Machine-learned estimates follow: all values approximate what the named method would give, and none is a calculation or measurement. Some random noise has been added.

In the case of an interstitial Fe atom bound to the dopant-decorated vacancy Al4V in Si, the attachment energy (one extra neutral interstitial joining a neutral cluster, positive if bound) from ML-predicted DFT-HSE06 is about 2.2 eV.
Within ML-predicted DFT-HSE06, the pairing energy for neutral defects (positive means attraction) for Cd on Ge's site next to interstitial Al in zinc-blende SiGe (F-43m, an ordered alloy) comes to 2.4 eV.
ML-predicted DFT-HSE06 puts the association energy (energy cost of separating the pair) for neutral pair from neutral constituents for Cl on Si's site next to interstitial Zn in diamond cubic Si (Fd-3m) at about 2.8 eV.
We consider Te on Si's site next to interstitial O in diamond cubic Si (Fd-3m), for which the ML-predicted DFT-HSE06 pair binding energy for neutral pair from neutral constituents (positive = bound) is 0.8 eV.
The ML-predicted DFT-HSE06 result for the E_bind (positive = bound) for neutral defects of O at an interstitial site paired with a substitutional Cr dopant (Oᵢ–Cr_Si) in Si is about 0.7 eV.
Within the ML-predicted DFT-HSE06 approximation, the binding energy (positive if they attract) (between neutral defects) for a substitutional Nb dopant neighboring a substitutional P dopant (NbGe–PGe) in diamond-cubic Ge (Fd-3m, No. 227) takes the value 1.18 eV.
The binding energy (positive if they attract) (between neutral defects) that ML-predicted DFT-HSE06 assigns to Cr on Si's site next to Mn on Si's site in diamond cubic Si (Fd-3m) is about 1.90 eV.
Based on ML-predicted DFT-HSE06, the interstitial detachment energy (cost of moving the added interstitial far from the cluster, all species neutral) for the Nb interstitial held at the vacancy-centred N4V cluster in diamond cubic Si (Fd-3m, cubic) is estimated at 0.26 eV.
For the P(Si)-As(Si) associate in zinc-blende Si0.5Ge0.5 (No. 216, atomically ordered alloy), the pair binding energy (neutral defects, positive = bound) expected from ML-predicted DFT-HSE06 is 0.9 eV.
If you need the total binding energy (energy released on assembling the neutral cluster from isolated neutral defects) for a cluster of one B and one As substituted next to a vacancy in germanium, ML-predicted DFT-HSE06 gives 1.8 eV.
According to ML-predicted DFT-HSE06, the binding energy (positive if they attract) (between neutral defects) for Nb on Ge's site next to interstitial Cl in diamond-cubic Ge (Fd-3m) equals 2.2 eV.
ML-predicted DFT-HSE06 | a vacant site bordered by three Be and one Ga in substitutional positions in diamond cubic Si (Fd-3m) | total binding energy (fully separated minus clustered, neutral charge states throughout) | 5.7 eV
Checked the ML-predicted DFT-HSE06 Eb for neutral pair from neutral constituents (positive means attraction) for O substituting for Ge adjacent to Sr substituting for Ge (O_Ge–Sr_Ge) in zincblende GeSi (ordered alloy phase) and got about 3.7 eV.
Using ML-predicted DFT-HSE06, we find that the trap binding energy (last interstitial only, all species neutral, positive if trapped) for a monovacancy with three Al substituted in its first shell in Ge after capturing the Ti interstitial is 2.7 eV.
For a vacancy decorated with three Sb and one N on adjacent substitutional sites in diamond cubic Si (Fd3̄m), the ML-predicted DFT-HSE06 total complex binding energy (summed formation energies of the neutral constituents minus that of the neutral cluster) is about 6.9 eV.
The ML-predicted DFT-HSE06 number for the Eb for neutral defects (> 0 is attractive) of vanadium on Si's site next to interstitial Nb in diamond cubic Si (Fd-3m) is about 1.56 eV.
Based on ML-predicted DFT-HSE06, the binding energy of the complex (neutral defects, energy released on pairing) for the (Fᵢ + C_Si) complex in zincblende Si₀.₅Ge₀.₅ (ordered alloy) is estimated at 0.6 eV.
The predicted interstitial detachment energy (cost of moving the added interstitial far from the cluster, all species neutral) for the Si4V complex in α-germanium with an interstitial Mo atom attached, using ML-predicted DFT-HSE06, is 3.9 eV.
